Neural-network predictions for known or invented materials (not simulated directly).

We ran ML-r2SCAN meta-GGA on cubic Al2Pt (Fm-3m, No. 225) and found that its intrinsic resistivity at 300 K is 7 μΩ cm.